Crystal & Symmetry & Case & Method & Remark & Result \\
\hline
solid solution of vanadium in molybdenum at a temperature of 750 K & - & - & ML-r2SCAN & - & grain boundary segregation free energy -0.02 eV \\
titanium aluminide (101)–molybdenum disilicide-structured molybdenum disilicide (001) interface & - & - & ML-r2SCAN+rVV10 & this method failed a lab check & ideal work of separation 3.67 J/m^2 \\
BaLaZr₃Nb₂SnS (101) surface & I4/mmm & - & ML-r2SCAN & - & work function Φ 3.06 eV \\
tetragonal praseodymium oxyiodide (001)/cubic strontium titanate (100) interface, lattice match 2 & - & - & ML-r2SCAN+rVV10 with HSE06 band edges & 4f levels left out & valence band lineup (PrOI measured from SrTiO₃) -0.30 eV \\
Mn & I4̄3m & dilute limit of Mg doping & ML-r2SCAN & - & heat of solution with respect to the pure elemental solute 0.16 eV \\
AlSnTaO6 & Pnma & - & ML-DD-r2SCANH with spin-orbit coupling & - & estimated band-gap energy 5.50 eV \\
Ni2ScS4 & Cm & - & ML-r2SCAN & - & heat of formation -0.98 eV atom⁻¹ \\
Sn₈H₆Cl₂O₂ & P1̄ & - & ML-r2SCAN+rVV10 & - & mh* 0.58 m₀ \\
a-HfO₂/OsRu interface & - & - & ML-r2SCAN & a learned potential made the glass; this method failed a lab check & effective work function (EWF) 4.41 eV \\
ZnFeO₃ & Cm & - & ML-r2SCAN+U and HSE06 & - & static dielectric constant ε0 18.2 \\
Mg3BeO4 & Pmn21 & Be on Mg's site, in the growth that favours it most & ML-r2SCAN with HSE06 band edges & further charges may be stable & formation energy ΔEf with the Fermi level at the center of the bandgap 0.49 eV \\
I4/mcm CoSn2(110) on F-43m GaAs(100) & - & - & ML-r2SCAN+rVV10 & this method failed a lab check & ideal work of separation 1.48 J/m^2 \\